Estimates for ideal, clean interfaces

- NdB3O6(10-1) covered by ScPt3(100): ML-r2SCAN+rVV10 (remark: this method failed a lab check: work of separation) interface separation energy 1.21 J m-2
- Im-3m Ta(110) on Fm-3m Pt(100): ML-r2SCAN+rVV10 interface separation energy 6.88 J m-2
- ZrRu(110) covered by ZrN(100): ML-r2SCAN+rVV10 interface separation energy 2.63 J m-2
- CsF(100) covered by WN(10-12): ML-r2SCAN+rVV10 (remark: this method failed a lab check: work of separation) interface separation energy 0.96 J m-2
- 6H SiC(0001)A covered by NbB2(0001): ML-r2SCAN+rVV10 (remark: this method failed a lab check: work of separation) interface separation energy 5.16 J m-2
- Li2CN2(101) covered by Ru(10-10): ML-r2SCAN+rVV10 (remark: this method failed a lab check: work of separation) interface separation energy 0.95 J m-2
- La(111) coating on Mo-ended CuAl2-type Mo2B(001): ML-r2SCAN+rVV10 (remark: this method has passed no lab check, and failed one on pairs that react) work of interfacial separation per unit area 3.07 J m-2
- FeSi(110) covered by FeAl6(100): ML-r2SCAN+rVV10 (remark: this method failed a lab check: work of separation) interface separation energy 3.52 J m-2
- LiBr(100) covered by TaN(10-10) (P-6m2): ML-r2SCAN+rVV10 (remark: this method failed a lab check: work of separation) interface separation energy 0.23 J m-2
- Fd-3m LaNi2(111) on Fddd Ag2SeO4(001): ML-r2SCAN+rVV10 (remark: this method failed a lab check: work of separation) interface separation energy 3.19 J m-2
- Im-3m W(110) on Pm-3n Nb3Sn(110): ML-r2SCAN+rVV10 interface separation energy 4.98 J m-2
- PbS(111) covered by PdCoO2(0001): ML-r2SCAN+rVV10 (remark: this method failed a lab check: work of separation) interface separation energy 1.44 J m-2
- Pm-3m HoRh(100) on R-3m YOF(0001): ML-r2SCAN+rVV10 (remark: this method failed a lab check: work of separation) interface separation energy 0.9 J m-2
- CuScS2(11-20) covered by WSi2(101): ML-r2SCAN+rVV10 (remark: this method failed a lab check: work of separation) interface separation energy 1.39 J m-2
- tetragonal MoO2(001) covered by FeNi(001): ML-r2SCAN+rVV10 interface separation energy 2.68 J m-2
- Y3TaO7(110) covered by hexagonal ZnS(0001)A: ML-r2SCAN+rVV10 interface separation energy 1.11 J m-2